Machine-learning estimates, not calculations

compound; system; functional; remark; transition level above valence band (0/-1) [eV]
4H-carborundum; pair made of Cd on the Si site and Bi on the Si site; ML-predicted DFT-HSE06; shallow levels aren't counted; 0.87